Rough figures, taken from calculations and perturbed at random.

The metastable double acceptor level (-/2-) below E_c that approximate HSE06 assigns to Sc on Hf's site next to interstitial Cu in monoclinic HfO2 (P21/c) is 0.45 eV.
Evaluating the segregation energy normalized by the number of defects for a Σ5(310) grain boundary in copper with carbon atoms occupying interstices 1 and 2 with approximate r2SCAN (VASP, on a learned potential's structure, cutoff ev: 450, mesh ang: 32) gives about -0.24 eV.
Approximate HSE06 puts the barrier to long-range migration in three dimensions for migration of the S_O–V_O pair in tetragonal SrTiO3 (doubly positive) at about 0.97 eV.
[approximate HSE06] The acceptor level (0/-) above E_v for a F–F defect pair (F_O–F_i) in m-ZrO2 (remark: F_O–F_i can rearrange into a lower defect) is 5.24 eV.
The value we adopt for the approximate r2SCAN substitutional impurity energy on the arsenic site in the bulk region of GaAs, referenced to the principal interface site of Se substituting for As at the Al0.5Ga0.5As/GaAs(001) heterointerface (1.56×10¹⁴ cm⁻²) is 0.1 eV.
The value we adopt for the approximate r2SCAN migration barrier within the (0 0 1) plane of Pt diffusing interstitially in wurtzite AlN (net charge 0) is 1.3 eV.
At the approximate PBE0 level, the transition level (0/2-) above E_v for Ga on Si's site next to interstitial Cu in α-quartz SiO2 (P3221) (remark: the host may rearrange around Ga_Si–Cu_i(-2)) is about 7.43 eV.
Entry for Be on Ga's site next to Cu on Ga's site in zinc-blende GaAs (F-43m): approximate r2SCAN complex binding energy (isolated defects minus complex) for (Be_Ga–Cu_Ga)^- formed from Be_Ga^- + Cu_Ga^0 = about -0.01 eV.
Applied to the Mo2C(010)/ScAlN2(010) [wurtzite (10-10)] contact (remark: this method failed a lab check: a barrier's change between two metals on one substrate), approximate r2SCAN+rVV10 with HSE06 band edges gives the φ_Bp as 2.0 eV.
When a HfS3/SnS2 van der Waals heterostructure is treated with approximate r2SCAN+rVV10 with HSE06 band edges, the band offset CBM(HfS3) − CBM(SnS2) is 0.57 eV.
Going by approximate PBE0, the triple acceptor level (2-/3-) above E_v for a vacancy–H defect pair (V_Si–H_i) in alpha-quartz SiO2 (#154) (remark: v_Si–H_i(-3) may not be converged) should be about 4.81 eV.
Based on approximate r2SCAN, the grain boundary segregation free energy for the Hg impurity in Ag at T = 650 K is estimated at -0.11 eV.
The entry for a PtTe2/MoSTe van der Waals heterostructure records the approximate r2SCAN+rVV10 with HSE06 band edges band offset CBM(PtTe2) − CBM(MoSTe) as -1.11 eV.
For a system consisting of Al on Ga's site next to a vacancy of Ga in beta-Ga2O3 (C2/m) (remark: the host may rearrange around Al_Ga–v_Ga(-2); Al_Ga–v_Ga can rearrange into a lower defect), the approximate HSE06 triple acceptor level (2-/3-) above E_v is about 2.13 eV.
